| formula | functional | remark | E_v(GaAs0.375Sb0.625) - E_v(In0.75Al0.25P) [eV] |
|---|---|---|---|
| junction between GaSb0.625As0.375 and Al0.25In0.75P grown on GaAs(001) | ML-HSE06 with spin–orbit coupling | this method failed a lab check | 1.30 |